According to ML-r²SCAN+rVV10, CdNa4P2 (space group #150) has an electron effective mass of 0.21 electron masses.
At the ML-r²SCAN+rVV10 level, AlB2-type YSi2(10-11) on top of LaSF(001) (remark: this method failed a lab check) shows a work of separation of 0.7 J/m².
At the ML-r2SCAN meta-GGA level, Pt3Co5ZnHf3 (space group #166) shows a formation energy of -0.5 eV per atom.
According to ML-r2SCAN meta-GGA, a stack with a mixed oxide of gallium (75%) and scandium (25%) between amorphous SiO2 and amorphous HfO2 (remark: a learned potential made the glass; this method failed a lab check; the HfO2 is largely crystalline) has a threshold shift of 0.05 V.
At the ML-r2SCAN meta-GGA level, crystalline MoC on amorphous SiO2 (remark: a learned potential made the glass; this method failed a lab check) shows an effective work function of 4.2 eV.
At the ML model of the study of a defect (r²SCAN, against HSE06's band edges) level, a Fe substitutional on Mg (FeMg) in magnesium selenide (space group #225) (remark: further charges may be stable) shows a defect's formation energy in mid-gap, under the growth that favours it of 0.6 eV.
At the ML-r2SCAN meta-GGA level, a film of Co3W on a-SiO2 (remark: a learned potential made the glass; this method failed a lab check) shows an effective work function of 4.3 eV.
According to ML-r²SCAN+rVV10 with HSE06 band edges, PtS2 monolayer in contact with ZrC(100) (remark: this method failed a lab check) has an electron barrier of 0.6 eV.
At the ML-r²SCAN+rVV10 with HSE06 band edges level, a Cl-on-O antisite defect (ClO) in tungsten tetrachloride oxide (space group #13) (remark: further charges may be stable) shows a transition level above valence band (+1/0) of 2.1 eV.
At the ML model of a dielectric-dependent hybrid + SOC level, the SrSnO3/K0.5Na0.5Ta0.25Nb0.75O3 interface, strained to SrZr0.5Ti0.5O3 (001) (remark: this method failed a lab check) shows an electron barrier from the first layer into the second of -0.6 eV.
According to ML-r²SCAN with HSE06 band edges, Ga vacancy in SrGa2S4 (space group Fddd) (in the growth that favours it most) (remark: further charges may be stable) has a formation energy with Fermi level in mid gap of 2.0 eV.
At the ML-r2SCAN meta-GGA level, oxygen in hexagonal close-packed cobalt at 900 K shows a free energy of segregation to grain boundaries of -0.8 eV.